{"compound": "Mg3BN3", "space_group": "P63/m", "method": "ML-r²SCAN", "electron effective mass [electron masses]": 0.33}